Approximate values: calculated results with some random noise added.

In approximate HSE06, the pairing energy for neutral defects (> 0 is attractive) associated with the Al–H complex (Al(Ti)–H(i)) in rutile TiO2 (remark: sensitive to the host's soft mode) is 3.06 eV.
Entry for the Ru (20-21) grain boundary with substitutional C at the tight site: approximate r2SCAN mean segregation energy ΔE_seg per point defect = about -0.2 eV.
Approximate HSE06 pairing energy for neutral defects (> 0 is attractive) for the S–Li complex (S(O)–Li(i)) in ZnO: -0.2 eV.
The approximate HSE06 data give the E_mig along [1 -1 0] for diffusion of the N(O)-Va(O) complex in monoclinic HfO2 (1+ charge state) as 2.3 eV.
As for O on F's site in CaF2 (Fm-3m), the (0/-) CTL below the CBM with approximate HSE06 comes out at about 4.99 eV.
According to approximate HSE06, the (2+/0) CTL below the CBM for the Hf–Sn complex (HfGa–SnGa) in monoclinic Ga2O3 (remark: at or just beyond a band edge in HSE06) equals 0.26 eV.
Turning to C on Al's site next to Ca on Al's site in alpha-Al2O3 (R-3c), the approximate PBE0 pairing energy for C(Al) (q = -1) + Ca(Al) (q = -1) -> (C(Al)–Ca(Al)) (q = -2) (> 0 is attractive) amounts to 0.54 eV.
This section concerns Cl(i) diffusion in α-quartz GeO2 (1- charge state), whose E_mig along [0 0 1] in approximate HSE06 is about 0.46 eV.
We consider the AlAs/HgxZn1−xS (x = 0.375) heterojunction (substrate: GaAs(110)), for which the approximate HSE06 + spin-orbit coupling valence band lineup (first layer measured from the second layer) is 0.6 eV.
Using approximate r2SCAN, we find that the solute-vacancy binding energy (positive = attractive) for diffusion of the Au(W)-Va(W) complex in W is 0.82 eV.
At the approximate r2SCAN level, the barrier to long-range migration in three dimensions for Ta(i) diffusion in garnet Y3Al5O12 (5+ charge state) (remark: In r2SCAN a form with the displaced host atom further from the guest, or the host further rearranged, lies up to 0.5 eV below the lowest compact form) is 1.9 eV.
When Ta(i) diffusion in GaSb (1+ charge state, unpaired electrons: 2) (remark: The search reached its limit of time before it had tried every likely hop, so a lower path is likelier than usual) is treated with approximate r2SCAN, the barrier to long-range migration in three dimensions is about 1.83 eV.
Based on approximate dielectric-dependent hybrid + spin-orbit coupling, the valence band lineup (first layer measured from the second layer) for the BiScO3/PbTiO3 heterojunction (substrate: PbTiO3(001)) is estimated at 0.0 eV.
Q: What is the approximate r²SCAN+rVV10 with HSE06 band edges valence band lineup (film measured from the substrate) for a rock-salt MgO(100)/cubic AlAs(110) stack? A: -2.51 eV.
